crystal & symmetry & method & predicted lowest direct bandgap [eV] \\
\hline
monoclinic RhInCl₆ & C2 & ML-r²SCAN+rVV10 & 2.3 \\
trigonal Tl₂Ag₃As₃O₁₂ & P3 & ML-HSE06 hybrid DFT & 1.4 \\
orthorhombic CrAlNiO₄ & Imma & ML-r²SCAN+U & 2.9 \\
orthorhombic HfLi₂Se₂S & Immm & ML-r2SCAN meta-GGA & 1.4 \\